ML-DFT-r2SCAN gives Y2CoPt3Ga4 [P-4m2] a mean interband ε″ (800–2500 nm) of 42.5.
ML-DFT-r2SCAN predicts that SnY$_2$Se [R$\bar{3}$m] has a Fermi-level DOS including spin-orbit effects of 0.242 per eV per atom.
ML-r2SCAN+rVV10 predicts that SrMg$_2$Sb$_2$ (10$\bar{1}$1) (P$\bar{3}$m1) on Nb$_3$B$_4$ (001) (Immm) has a smallest cross-interface atomic separation of 2.60 Å.
ML-DFT-r2SCAN gives LaGe$_2$ [I4$_1$/amd] (remark: probably metallic, and in good metals electrons carry most of the heat) a lower limit of lattice thermal conductivity of 0.460 W m⁻¹ K⁻¹.
ML-DFT-r2SCAN predicts that Ga$_3$Rh [P6$_3$/mmc] has a shear sound velocity of 2.05 km/s.
ML-r2SCAN+rVV10 gives ScSF [Pmmn] an energy separation to the next conduction band of 0.12 eV.
ML-DFT-r2SCAN gives Al$_3$Ga$_7$ [P$\bar{1}$] an Im ε$_{inter}$ at ħω = 1.5 eV of 47.3.
ML-DFT-r2SCAN gives Ta$_4$Ba$_5$O$_{14}$ [C2/m] an absorption cross section per unit volume of a small sphere in water from 700 to 1350 nm of 24.5 μm²/μm³.
ML-DFT-r2SCAN gives AgIn6Al5 [C2/m] a ρλ product along the best axis of 9.4 ×10⁻¹⁶ Ω m².
ML-DFT-r2SCAN predicts that Ga$_8$Fe$_5$Ge$_3$Rh$_6$ [Pm$\bar{3}$m] has an atomisation energy per atom of 4.37 eV per atom.
ML-DFT-r2SCAN predicts that Y3MgCo [P-1] has an Im ε$_{inter}$ at ħω = 2 eV of 16.7.
ML-DFT-r2SCAN gives V$_2$SrCs$_2$O$_7$ [C2/c] a hole DOS mass m$_{dh}$ of 10.6 m_0.
ML-r2SCAN with HSE06's shift gives glassy (SiO$_2$)$_{0.62}$(CaO)$_{0.33}$(SrO)$_{0.05}$ (remark: a learned potential made the glass; this method failed a lab check) a n(633 nm) of 1.599.
ML-DFT-r2SCAN predicts that CoTiLa [P$\bar{4}$3m] has a mean interband ε″ (800–2500 nm) of 32.1.
ML-DFT-r2SCAN predicts that AgCo$_6$La$_{12}$ [Im$\bar{3}$] has a negative of the ratio of the real to the imaginary part of the permittivity at 633 nm of 0.24.
ML-r2SCAN+rVV10 gives a (20$\bar{1}$)-oriented surface of HfAg$_2$Se$_3$ [C2/m] (from the bulk band edges) a conduction band minimum below the vacuum level of 4.33 eV.
ML-DFT-r2SCAN gives Au$_2$Y$_3$Ge$_4$ [P$\bar{3}$m1] an Im ε$_{inter}$ at ħω = 5 eV of 8.47.
ML-r2SCAN+rVV10 gives Cu$_{11}$Y$_3$ [Immm] an E-modulus of 97 GPa.
ML-DFT-r2SCAN gives Sn$_8$MgGe$_3$Se$_{12}$ [P2$_1$] an average volume per atom of 27.1 Å^3/atom.
ML-DFT-r2SCAN gives Rb3B2Cl5F20 [P1] an electron effective mass along c of 12.9 m_0.
ML-DFT-r2SCAN gives Cu$_7$Cr$_6$Sb$_8$Se$_3$S$_{25}$ [R$\bar{3}$m] an Im ε$_{inter}$ at ħω = 0.5 eV of 6.3.
ML-r2SCAN+rVV10 predicts that CsF (110) (Fm$\bar{3}$m) on SrHfO$_3$ (010) (Pnma) has a smallest cross-interface atomic separation of 2.12 Å.
ML-r2SCAN+rVV10 predicts that the (100) surface of Tl2TeCl6 [Fm-3m] has an isotropic surface stress f (tensile positive) of 0.08 N/m.
ML-DFT-r2SCAN gives Zn$_2$Ca$_2$F$_9$ [Pnma] a bulk modulus (K) of 73 GPa.